Crystal & Symmetry & Method & Average elastic wave velocity v$_m$ [km s⁻¹] \\
\hline
Rh$_3$Ce$_2$(CO$_3$)$_5$F$_2$ & No. 12 & ML-r²SCAN+U & 3.20 \\
La$_3$As$_2$S & No. 164 & ML-r2SCAN meta-GGA & 3.08 \\
Sc$_2$RuPt$_3$Si$_4$ & No. 115 & ML-r2SCAN meta-GGA & 2.91 \\
VCuNi4 & C2/m & ML-r2SCAN meta-GGA & 3.57 \\
La3RhI3 & I4132 & ML-r²SCAN+rVV10 & 1.69 \\
CuTaNbO$_6$ & No. 35 & ML-r2SCAN meta-GGA & 3.92 \\
Zr$_6$Bi$_2$As & No. 189 & ML-r2SCAN meta-GGA & 2.65 \\
CsH2AsO4 & Fdd2 & ML-r2SCAN meta-GGA & 1.85 \\